Y3Fe4Ge4 in #71, (100) surface | an ML model of the study of adsorption in HSE06+D4 (starting from r2SCAN's structures) | H* adsorption energy ΔE_ads (hybrid DFT, HSE06+D4) -1.16 eV
SrCaSi3Ge4B15 in Pnma, (001) surface | ML-RPBE | RPBE adsorption energy of O -1.01 eV
Tb3MnInSe7 in #173, (10-10) surface | ML-RPBE | RPBE adsorption energy of H 0.55 eV
NiHfO3 in #62, (001) surface | an ML model of the study of adsorption in HSE06 (starting from r2SCAN's structures) | DFT-HSE06 adsorption energy of atomic fluorine 0.65 eV